Machine-learning estimates, not calculations

1. monoclinic HfO2 (P21/c), 1NN complex of one N atom in an interstitial position with a single Na interstitial: ML-HSE06 (remark: shallow levels aren't counted) +3/+2 ionization level above the VBM 1.8 eV